Formula; Symmetry; Case; Theory; Remark; Result
film of NiB(111) (Cmcm) on MnF₂(100) (P4₂/mnm); -; -; ML-r2SCAN+rVV10 with HSE06 band edges; this method failed a lab check; φ_Bn 2.85 eV
Ba5Sr4Mg2; Pbam; -; ML-DFT (r2SCAN); -; electrical resistivity at 300 K 101 μΩ-cm
Sr–Si–O glass (29.9 at.% Sr, 13.4 at.% Si and 56.7 at.% O); -; -; ML-r2SCAN with HSE06's shift; "a learned potential made the glass; this method failed a lab check"; predicted Tauc optical gap 5.04 eV
C₈H₁₃ClN₂O₄Pd; P2₁/m, #11; -; ML-r2SCAN+rVV10; -; m_h 11.2 m_0
1L Bi₂Se₃ contacted by Ru(0001); -; -; ML-r2SCAN+rVV10; -; rigid work of separation 2.11 J m-2
Zr–Hf–Ti–Al–O glass (13.4 at.% Zr, 13.1 at.% Hf, 6 at.% Ti, 1 at.% Al and 66.5 at.% O); -; -; ML-r2SCAN+rVV10; a learned potential made the glass; modulus of elasticity 140 GPa
Rb₂PuB₂RuS₈; P2₁/c, #14; -; ML-hybrid DFT (HSE06); -; optical permittivity ε_opt 5.84
Fe3Ir; P4/mmm; Fe and Ir on each other's sites, charge: 0; ML-DFT (r2SCAN); -; close anti-site pair energy 0.20 eV